# Output of a DFT surrogate for known or invented materials (not first-principles results)

Within ML-r2SCAN+rVV10, K3NdAs2S8 (space group P21/c) (remark: 4f levels left out) is found to have an estimated bandgap of 2.1 eV.